Output of a DFT surrogate for real and hypothetical materials (not simulated directly):

Ba$_2$N$_8$Si$_5$ (Pmn2$_1$, orthorhombic), nitrogen vacancy defect by ML-r2SCAN with HSE06 band edges (remark: further charges may be stable) → (0/-1) CTL above the VBM 3.5 eV
GdBr2F (P63/mmc), F vacancy by ML-DD-RSH-CAM (remark: further charges may be stable) → (0/-1) CTL above the VBM 5.4 eV
monoclinic BiHO6Se2 (Cc), Ni atom occupying a Bi lattice site (Ni_Bi) by ML-r2SCAN+rVV10 with HSE06 band edges (remark: further charges may be stable) → (0/-1) CTL above the VBM 1.2 eV
Cl$_6$PtRb$_2$ (Fm$\bar{3}$m, cubic), hydrogen interstitial by ML-DD-RSH-CAM (remark: further charges may be stable) → (0/-1) CTL above the VBM 3.8 eV